formula	space group	system	functional	energy of formation [eV]
Al₂W₃N₆	Cm	neutral nitrogen-site vacancy (V_N), N-rich	ML-DFT (r2SCAN)	3.4